crystal	space group	system	method	remark	result
rhombohedral NaCa3NbS6	R-3c, no. 167	-	ML-r²SCAN+rVV10	-	estimated energy band gap 1.2 eV
TaAl3 on ZnO(0001)	-	-	ML-r2SCAN	-	γ_int -3.4 J/m^2
K2Na4Be2O5	P42/mnm	Li on Be's site	ML-r²SCAN with HSE06 band edges	further charges may be stable	(-/0) defect level above the top of the valence band 1.8 eV
1L PtS2 on a RuO2(110) electrode	-	-	ML-r²SCAN+rVV10	-	unrelaxed work of separation W_sep 0.4 J/m^2